Estimates, from a fitted model

# ML-estimated refractive index; ML-estimated formation enthalpy per atom [eV/at.]
Zn0.986Te0.755As0.013Sb0.2461 = 3.03, -0.47
AgMnBO3 = 1.94, -1.88
K2H2SeO5 = 1.49, -1.42
CaPr2PdO6 = 2.29, -2.76
SiNF = 1.68, -2.20
Ce2GeO4 = 2.12, -3.19
Pb2SnCl2O3 = 2.16, -1.50
Cs0.96K0.04NiCl3 = 1.73, -1.60
Mg3GaSb3 = 3.79, -0.36
Cd0.0525Fe0.9975Mn0.01Ge0.96H6O6 = 1.70, -1.30
K2WS4 = 2.13, -1.05
Mn2H8Se3Ti2O12 = 1.95, -1.56
Zr0.92Sc0.08O1.9259 = 2.22, -3.81
ZnNi2P4O13 = 1.69, -2.21
SrSnSiO5 = 1.77, -2.85
Ba2AlCl2F5 = 1.58, -3.74
(NH4)2PdBr6 = 1.97, -0.49
Cs6Te3Cl4O7 = 1.67, -1.73
weberite Na2InCuF7 = 1.41, -2.61
GaH8PdBr4N3 = 1.84, -0.57
Tb2Cu2O5 = 2.13, -2.52
KAlSe2 = 2.03, -1.35
CaCd3Pt4O12 = 2.67, -1.19
LaPrInAgO5 = 2.16, -2.60
CsScTiO4 [Imma] = 1.95, -3.28
Sc2Re2CN2Cl10 = 1.91, -1.24
Zn0.493Cd0.493Te0.755P0.259 = 2.92, -0.47
Ca0.38Sr0.31Ba0.31F1.95Cl0.05 = 1.47, -4.17
LiZn4SbO7 = 1.94, -1.83
Rb3FeC6N6 = 1.57, -0.23
La2CdPtO6 = 2.29, -2.44
Ga5Bi3O12 = 2.14, -1.83